ML-DFT (r2SCAN) predicts that PaCr4Ge7Mo8C6 [C2/c] has a net magnetic moment μ of 0.001 μB/atom.